Estimates, from a fitted model

compound | ML-estimated Debye temperature [K]
Sn3Cu16S13 269
CeGe3Mn (P63/mmc) 268
Cr2Li2Ba6N8O 283
Zn2MnSr2P2O2 (I4/mmm, No. 139) 289
PbTi2N 297
PtHoMg 210
Ta2V3.13Si0.87 403
HgTeH8N4 211